Crystal & Space group & Method & Magnetisation [T] \\
\hline
Cu$_{3}$ZnCr$_{8}$Se$_{16}$ & #160 & ML-r2SCAN & 0.458 \\
Ru$_{5}$Pt$_{4}$ & #139 & ML-r2SCAN & 0.029 \\
BaCo$_{2}$Mn$_{6}$Pt$_{19}$Ag$_{6}$Sn$_{2}$ & #164 & ML-r2SCAN & 0.014 \\
Ti$_{4}$Ni$_{15}$Cu & #15 & ML-r2SCAN & 0.075 \\
Fe$_{2}$V$_{6}$Sn & #12 & ML-r2SCAN & 0.055 \\
AgCu$_{3}$O$_{6}$ & #63 & ML-r2SCAN & 0.010 \\
RbCo3Os4O12 & Im-3 & ML-r2SCAN & 0.013 \\
NaCu$_{3}$O$_{4}$ & #2 & ML-r2SCAN & 0.001 \\